IrZnRuV in I4mm, No. 107 was studied in ML-DFT-r2SCAN, where its intraband plasma frequency equals 2.3 eV. Ca16NiBSb2Pd5 in F222 was studied in ML-DFT-r2SCAN, where its intraband plasma frequency equals 1.8 eV.